# Neural-network predictions for known or invented materials (not simulated directly)

La$_{2}$YGaS$_{6}$ (P2$_{1}$/m) was studied in ML-DFT (r2SCAN), where its predicted E$_{g}$ equals 1.53 eV.

Ba$_{2}$VTiO$_{6}$ (P$\bar{3}$m1) was studied in ML-r²SCAN+U, where its predicted E$_{g}$ equals 0.77 eV.